These calculated values have been blurred a little, so none is exact

Task: estimate the approximate HSE06 result for P on Ge's site next to P on Ge's site in diamond-cubic Ge [Fd-3m].
Answer: binding energy (positive if they attract) (P_Ge(+1) + P_Ge(+1) + 2 e⁻ → P_Ge–P_Ge(0)) 0.48 eV

Q: What does approximate HSE06 give for Y on the Ca site next to a H interstitial in fluorite CaF2 (remark: the host may rearrange around Y_Ca–H_i(-2); the host may rearrange around Y_Ca(-1))?
A: The binding energy with the Fermi level at the conduction band's bottom is 0.3 eV.

Task: estimate the approximate HSE06 result for silicon substituting for hafnium beside boron on the silicon site in HfSiO4 [I41/amd].
Answer: association energy for B_Si(-1) + Si_Hf(-2) → B_Si–Si_Hf(-3) -0.61 eV

Task: estimate the approximate HSE06 result for the 1NN complex of the V_N defect with O substituting for N in alpha-GaN.
Answer: E_B (neutral) 0.83 eV

Task: estimate the approximate HSE06 result for a complex of a N_Si substitution and an extra, interstitial C atom in silicon.
Answer: pair binding energy (N_Si(0) + C_i(0) → N_Si–C_i(0)) 3 eV

Q: What does approximate HSE06 give for the nearest-neighbour pair of the Be-on-Al substitution and Ti substituting for Al in wurtzite AlN?
A: The Fermi-level-dependent binding energy at mid-gap is 0.58 eV.

Q: What does approximate HSE06 give for a carbon atom occupying a boron site beside substitutional carbon on the boron sublattice in cubic BN (remark: some electrons of C_B–C_B(-4) may be the host's own; C_B–C_B(-4) may not be converged)?
A: The binding energy when E_F lies at the conduction band's bottom is 1.08 eV.

Q: What does approximate HSE06 give for a nearest-neighbor pair of a V_Si vacancy and Sc replacing a Si atom in 4H-SiC (remark: Sc_Si–v_Si(0) can rearrange into a lower defect; the host may rearrange around Sc_Si–v_Si(0); Sc_Si–v_Si can rearrange into a lower defect; v_Si can rearrange into a lower defect)?
A: The binding energy of the neutral pair is 0.82 eV.

Q: What does approximate HSE06 give for the C_O-Zr_In pair in bixbyite In2O3 (remark: C_O–Zr_In(+7) may not be converged; C_O(+6) may not be converged)?
A: The pair binding energy at total charge +7 is -2 eV.

Q: What does approximate HSE06 give for a complex of silicon substituting for indium and tin in place of one indium atom in zinc-blende InP?
A: The stabilization energy of the pair in Si_In(+1) + Sn_In(+1) → Si_In–Sn_In(+2) is -0.41 eV.

Task: estimate the approximate HSE06 result for Zn replacing a Ga atom beside N substituting for O in crystalline InGaZnO4, with Ga and Zn ordered in rows (remark: the host may rearrange around N_O–Zn_Ga(+2); the host may rearrange around N_O(+3); N_O(+3) may not be converged).
Answer: binding energy (positive if they attract) (N_O(+3) + Zn_Ga(-1) → N_O–Zn_Ga(+2)) 1.7 eV

Task: estimate the approximate HSE06 result for the Cd vacancy adjacent to Na on the Cd sublattice in sphalerite-type CdTe.
Answer: binding energy (attraction positive) for Na_Cd(-1) + v_Cd(0) + h⁺ → Na_Cd–v_Cd(0) 1.11 eV

Task: estimate the approximate HSE06 result for C on the S site paired with a vacant Mo site in 2H-MoS2 [P63/mmc] (remark: C_S–v_Mo can rearrange into a lower defect).
Answer: binding energy of the neutral pair 2.75 eV

Q: What does approximate HSE06 give for the Si monovacancy next to a vacancy on the O sublattice in quartz (SiO2) [P3221]?
A: The binding energy (positive if they attract) (v_O(0) + v_Si(-1) → v_O–v_Si(-1)) is 5.49 eV.

Task: estimate the approximate HSE06 result for the nearest-neighbour pair of substitutional Ba on the Hf site and Zr substituting for Hf in monoclinic HfO2 (remark: the host may rearrange around Ba_Hf–Zr_Hf(+1); a lower state of Ba_Hf–Zr_Hf(+1) may be missing; the host may rearrange around Ba_Hf(+1); a lower state of Ba_Hf(+1) may be missing).
Answer: binding energy evaluated at the host's own trapped hole's level -0.48 eV

Task: estimate the approximate HSE06 result for the As_Ge-As_Ge complex in argutite (GeO2).
Answer: charge-conserving binding energy for As_Ge(-1) + As_Ge(+1) → As_Ge–As_Ge(0) 0.71 eV

Task: estimate the approximate HSE06 result for Hf on Al's site next to N on O's site in θ-Al2O3 [C2/m] (remark: the host may rearrange around Hf_Al–N_O(+3)).
Answer: charge-conserving binding energy for Hf_Al(+1) + N_O(+2) → Hf_Al–N_O(+3) -0.99 eV

Task: estimate the approximate HSE06 result for a single P vacancy in the first coordination shell of S at a site normally held by P in zinc-blende GaP [F-43m] (remark: S_P–v_P(-1) can rearrange into a lower defect; the host may rearrange around S_P–v_P(-1); S_P–v_P can rearrange into a lower defect; v_P can rearrange into a lower defect).
Answer: binding energy associated with S_P(+1) + v_P(-2) → S_P–v_P(-1) 0.88 eV

Q: What does approximate HSE06 give for interstitial H and a vacancy left by a missing C atom side by side in diamond (C)?
A: The pair binding energy at total charge -2 is 5.66 eV.

Q: What does approximate HSE06 give for boron on the silicon site paired with boron replacing a silicon atom in zinc-blende SiGe (an ordered alloy) (remark: B_Si–B_Si(-2) can rearrange into a lower defect; B_Si(-1) can rearrange into a lower defect)?
A: The binding energy with the Fermi level at the conduction band's bottom is -0.35 eV.

Task: estimate the approximate HSE06 result for the nearest-neighbour configuration of a vacant S site and Al on the Zn sublattice in zinc-blende ZnS.
Answer: binding energy (positive if they attract) (between neutral defects) 0.7 eV

Q: What does approximate HSE06 give for one N atom in place of a host O atom next to the Na-on-Mg substitution in rock-salt MgO?
A: The binding energy of the pair in charge state -1 is 0.44 eV.

Task: estimate the approximate HSE06 result for a hydrogen atom at an interstitial site beside carbon on the silicon site in β-Si3N4.
Answer: binding energy (positive if they attract) (Fermi level at the valence band's top) 0.35 eV

Task: estimate the approximate HSE06 result for the first-neighbour pair formed by an interstitial O atom and an interstitial H atom in hexagonal La2O3 (remark: the host may rearrange around H_i–O_i(-3); H_i–O_i(-3) may not be converged).
Answer: binding energy evaluated at the conduction band's bottom 0 eV